Machine-learning estimates, not calculations

Within ML-r2SCAN+rVV10, W2C(010) on a Cu(110) substrate is found to have an interface separation energy of 3.71 J m-2. Within ML-r2SCAN+rVV10, CaZrO3(100) on a WSe2(0001) substrate is found to have an interface separation energy of 0.39 J m-2.